## BaSrBeZnBi₄S₁₀ (space group No. 1)
ML-r2SCAN+rVV10 results
formation energy from the elements: -1.01 eV per atom

## Ca₂Y₃O₆F (space group No. 2)
ML-HSE06 results
predicted band-gap energy: 5.82 eV

## ordered Mg₀.₂₅Cd₀.₇₅Se (space group No. 215), substitutional Ni on the Mg site
ML-r2SCAN+rVV10 with HSE06 band edges results
remark: further charges may be stable
(0/1−) level relative to the valence band maximum: 1.99 eV

## largely disordered BaW deposited on HfO₂, with 7 O/nm² at the interface
ML-r2SCAN results
remark: a learned potential made the glass; this method failed a lab check
eWF: 3.25 eV

## TiW₂Ru (space group No. 216), (110) facet
an ML model of the study of adsorption in HSE06 (starting from r2SCAN's structures) results
OH adsorption energy (HSE06): -1.71 eV

## FeBe4B (space group R3m), (10-14) surface
ML-LDA results
E_surf: 2.99 J/m2

## zirconium (space group No. 191), dilute-limit Zn incorporation
ML-r2SCAN results
solution energy E_sol (elemental solute reference): -0.12 eV

## Al₂CdHgGe₂As₆ (space group No. 2), temperature: 300
ML-r2SCAN results
isotopically pure average lattice thermal conductivity at 300 K (r2SCAN, BTE): 3.20 W/(m·K)

## KTaO₃ (110)–Pd (001) interface
ML-r2SCAN+rVV10 results
remark: this method failed a lab check
separation work: 1.06 J/m2

## amorphous Nb66Si34 oxide
ML-r2SCAN with HSE06's shift results
remark: a learned potential made the glass; this method failed a lab check
predicted Tauc gap: 4.38 eV

## Ge₂Sb₂Te₅ (0001) (P-3m1)/TlInTe₂ (110) (I4/mcm) stack
ML-r2SCAN+rVV10 with HSE06 band edges results
valence band discontinuity ΔEv (positive if higher in Ge₂Sb₂Te₅): -0.09 eV

## NaLuS₂ (10-14) (R-3m)/CaS (100) (Fm-3m) interface, coincidence cell 2
ML-r2SCAN+rVV10 results
remark: this method failed a lab check
ideal work of separation (W_sep): 0.85 J/m2

## β-Al0.5In0.5GaO3/β-Al0.75In0.25GaO3 on β-Al0.5Ga1.5O3(010)
an ML model of a dielectric-dependent hybrid + spin-orbit coupling results
remark: this method failed a lab check
valence band discontinuity ΔEv (positive if higher in β-Al₀.₅In₀.₅GaO₃): 0.22 eV

## Si₀.₆₂Zr₀.₂₂P₀.₁₆O₁.₂₇N₀.₅₄ glass
ML-r2SCAN+rVV10 results
remark: a learned potential made the glass
formation energy: -2.40 eV per atom

## Mn₂PdCuSb₂ (space group No. 160)
ML-r2SCAN results
unscreened plasma frequency: 4.46 eV

## MgVSe₂ (space group No. 51)
ML-r2SCAN+rVV10 results
G-modulus: 46.3 GPa

## KₓNa₁₋ₓTaO₃ (x = 0.5)/LaAlₓY₁₋ₓO₃ (x = 0.5) heterojunction, pseudomorphic on SrTiO₃(001)
an ML model of a dielectric-dependent hybrid + spin-orbit coupling results
remark: this method failed a lab check
conduction band discontinuity ΔEc (positive if higher in LaAl₀.₅Y₀.₅O₃): 2.94 eV

## ThMg₂Nb₂NiO₁₀ (space group No. 15)
ML-r2SCAN+U and HSE06 results
high-frequency dielectric constant: 4.22

## Gd₂W₂O₉ (space group No. 2)
ML-r2SCAN results
static dielectric constant κ: 21.4

## Na4Be3Se5 (space group Pnma), (001) surface
ML-r2SCAN results
E_surf: 0.36 J/m2

## Ba₂AgRa₂ (space group No. 12), (31-1) facet
ML-r2SCAN results
work function Φ: 2.36 eV

## MoIr/AlAs (001) metal-semiconductor junction
ML-r2SCAN with HSE06 band edges results
remark: this method failed a lab check
Schottky barrier to the conduction band: 0.89 eV

## Ba₃Sc₃TaSi₂O₁₄ (space group No. 2)
ML-r2SCAN+U and HSE06 results
high-frequency dielectric constant: 3.45

## Ca₂AuAl (space group No. 11)
ML-r2SCAN results
predicted band-gap energy: 0.00 eV

## MgS/InₓAl₁₋ₓAs (x = 0.8125) heterojunction, pseudomorphic on AlAs(110)
ML-HSE06 + spin-orbit coupling results
remark: this method failed a lab check
valence band discontinuity ΔEv (positive if higher in MgS): -2.49 eV

## largely disordered Hf₃Lu deposited on ZrO₂, with 4.5 O/nm² at the interface
ML-r2SCAN results
remark: a learned potential made the glass
unrelaxed work of separation: 4.51 J/m2

## CuSe₂/GaN (0001) metal-semiconductor junction
ML-r2SCAN results
specific interface energy γi: 1.14 J/m2

## Ba₄₄Sb₁₆Te₁₅Se₅ (space group No. 12)
ML-r2SCAN+rVV10 results
predicted band-gap energy: 0.94 eV

## Ra₃Sr₄Nb₂WO₁₅ (space group No. 5)
ML-r2SCAN results
predicted band-gap energy: 3.21 eV

## calcium tellurate (space group No. 88)
ML-r2SCAN, quasi-harmonic to first order results
average linear CTE at 300 K (r2SCAN): 12.5 ×10⁻⁶ K⁻¹

## AlₓGa₁₋ₓSb (x = 0.6875)/InAs₁₋ₓPₓ (x = 0.875) heterojunction, pseudomorphic on InP(001)
ML-HSE06 + spin-orbit coupling results
remark: this method failed a lab check
conduction band discontinuity ΔEc (positive if higher in InAs₀.₁₂₅P₀.₈₇₅): -0.65 eV

## La3YS6 (space group R-3)
ML-r2SCAN and r2SCAN+rVV10 results
high-frequency dielectric constant: 5.19